Estimated by a model fitted to DFT

sapphire (aluminum(III) oxide), defect pair of a substitutional P impurity at the Al site and a substitutional F impurity at the O site by ML-estimated HSE => pairing energy for F_O^{1-} + P_Al^{4-} ⇌ (F_O–P_Al)^{5-} (> 0 is attractive) 3.1 eV